# Surrogate-model predictions for real and hypothetical materials (not simulated directly)

We ran ML-r²SCAN on a crystalline Cr3Hf/ZrO2 gate stack, with 2 interfacial O atoms per nm² (remark: a learned potential made the glass; this method failed a lab check) and found that its Φm,eff is 3.63 eV.
When an Al2TiO5 (010) (Cmcm)/NdPdBi (110) (F-43m) heterostructure is calculated with ML-r2SCAN+rVV10 with HSE06 band edges (remark: 4f levels left out), the valence band offset ΔEv (positive if lower in NdPdBi) is -4.25 eV.
When amorphous Ca66Al20Nb14 oxide is calculated with ML-r2SCAN with HSE06's shift (remark: a learned potential made the glass; this method failed a lab check), the estimated optical gap E_opt from Tauc extrapolation is 4.77 eV.
We ran ML-HSE06+SOC on the Si0.625Ge0.34375Sn0.03125/Sn0.0625Si0.9375 heterojunction (substrate: ZnSe(001)) (remark: this method failed a lab check) and found that its valence band offset ΔEv (positive if lower in Si0.9375Sn0.0625) is 0.13 eV.